crystal & space group & system & theory & phonon thermal conductivity of the isotopically pure crystal [W/mK] \\
\hline
Sr3SiO4S & #62 & at 300 kelvin & ML-DFT-r2SCAN & 1.7 \\
Mg3NiO4 & #166 & at 300 kelvin & ML-DFT-r2SCAN & 25 \\